Properties predicted by machine learning.

ML-r2SCAN with hybrid band edges predicts that the a-Nb0.7Ge0.3O1.43N0.61/Si interface (remark: a learned potential made the glass; this method failed a lab check) has a conduction band offset (insulator minus the semiconductor) of 0.05 eV.

ML-r2SCAN predicts that the interchange of one Ir atom and one Hf atom in HfIr3 (space group Pm-3m, cubic) (charge: 0) has a defect formation energy E_form of a closely spaced antisite pair of 3.50 eV.